1. amorphous As–Te–Se (44 at.% As, 33 at.% Te and 23 at.% Se): ML-r2SCAN+rVV10 (remark: a learned potential made the glass) density 5.01 g/cc
2. amorphous Te40Nb31Ti14Ta15 oxide: ML-r2SCAN+rVV10 (remark: a learned potential made the glass) density 5.30 g/cc
3. amorphous Ge45In5Te50: ML-r2SCAN+rVV10 (remark: a learned potential made the glass) density 5.57 g/cc
4. amorphous As–Sb–Te (29 at.% As, 42 at.% Sb and 29 at.% Te): ML-r2SCAN+rVV10 (remark: a learned potential made the glass) density 5.81 g/cc
5. amorphous Si90Hf10 oxynitride with 30% N: ML-r2SCAN+rVV10 (remark: a learned potential made the glass) density 3.20 g/cc
6. amorphous Si–Te–Se (39 at.% Si, 3 at.% Te and 58 at.% Se): ML-r2SCAN+rVV10 (remark: a learned potential made the glass) density 3.23 g/cc
7. amorphous Al$_{0.43}$Hf$_{0.38}$Zn$_{0.19}$O$_x$: ML-r2SCAN+rVV10 (remark: a learned potential made the glass) density 6.47 g/cc
8. amorphous In–Sb–S (26 at.% In, 13 at.% Sb and 61 at.% S): ML-r2SCAN+rVV10 (remark: a learned potential made the glass) density 4.29 g/cc
9. amorphous Nb$_{0.52}$Ti$_{0.28}$Ta$_{0.2}$O$_x$: ML-r2SCAN+rVV10 (remark: a learned potential made the glass) density 4.90 g/cc
10. amorphous In$_{0.44}$Hf$_{0.33}$Sn$_{0.13}$Ga$_{0.1}$O$_x$: ML-r2SCAN+rVV10 (remark: a learned potential made the glass) density 7.57 g/cc
11. amorphous Ge33Ga46S21: ML-r2SCAN+rVV10 (remark: a learned potential made the glass) density 4.76 g/cc
12. amorphous La61Nb30Mg9 oxide: ML-r2SCAN+rVV10 (remark: a learned potential made the glass) density 5.71 g/cc
13. amorphous Te$_{0.61}$Pb$_{0.39}$O$_x$: ML-r2SCAN+rVV10 (remark: a learned potential made the glass) density 6.63 g/cc
14. amorphous Ni–Mo–B (57 at.% Ni, 13 at.% Mo and 30 at.% B): ML-r2SCAN (remark: a learned potential made the glass) density 8.37 g/cc
15. amorphous Al$_{0.73}$Lu$_{0.19}$Si$_{0.08}$O$_x$: ML-r2SCAN+rVV10 (remark: a learned potential made the glass) density 4.45 g/cc
16. amorphous B$_{0.33}$Si$_{0.25}$Y$_{0.23}$Mg$_{0.19}$O$_x$: ML-r2SCAN+rVV10 (remark: a learned potential made the glass) density 3.26 g/cc